ML estimates for possibly hypothetical materials:

Q: What does ML-r2SCAN give for CuZnO₂ in No. 33?
A: The maximum longitudinal piezoelectric strain constant is 9.2 pC/N.